ML estimates for real and hypothetical materials.

formula	space group	functional	phonon contribution to the Helmholtz free energy (T = 1000 K) [meV atom⁻¹]
Sr₇HfB₆O₁₈	R3̄, no. 148	ML-r2SCAN	-197
LaSr₂O₃	Immm, no. 71	ML-r2SCAN	-333
ZnAg₃H₆	P2₁/c, no. 14	ML-r2SCAN	-176
Mg3Ta2Ga2NiO12	I4/m	ML-r2SCAN+U	-187
Hg₁₀CaK₂ICl₂₃	P6₃/m, no. 176	ML-r2SCAN+rVV10	-512
Y4Mn2InBIr16	F-43m	ML-r2SCAN	-435
Sr4CuPdPtAu	Amm2	ML-r2SCAN	-538
PdAgF6	R-3	ML-r2SCAN+U	-298